Estimated by a model fitted to DFT

Formula & Functional & Remark & Work of separation [J/m²] \\
\hline
ZrN (001) (rock salt structure)/CoAl (110) interface & ML-predicted r2SCAN+rVV10 & this method has passed no lab check, and failed one on pairs that react & 2.75 \\
K (110) [Im3̄m]/GeTe (112̄0) [R3m] interface & ML-predicted r2SCAN+rVV10 & this method failed a lab check: work of separation & 1.01 \\